README: all listed values are machine-learned estimates of what the stated method would give and should not be cited as calculations or measurements. Some random noise has been added.

Note on a dopant-vacancy complex of composition SV in Ge with the Co_i defect attached: incremental binding energy (separate cluster and interstitial minus the combined complex, all neutral) with ML-predicted HSE06 is 3.2 eV.
Note that the ML-predicted HSE06 complex binding energy (sum of the two neutral formation energies minus that of the neutral pair) for Na occupying one Ge site with Bi substituting for Ge as its nearest neighbour in SiGe is 1.93 eV.
In the ML-predicted HSE06 description of a single P2As2V defect in Ge (remark: all defects neutral), the total vacancy-dopant binding energy is 5.6 eV.
Our ML-predicted HSE06 estimate of the neutral-state binding energy for substitutional vanadium and interstitial B side by side in silicon is 2.05 eV.
For N at a site normally held by Ge and H on a host lattice site on neighbouring sites in Ge, the binding energy (separated minus paired, all defects neutral) at the ML-predicted HSE06 level of theory is about 1.40 eV.
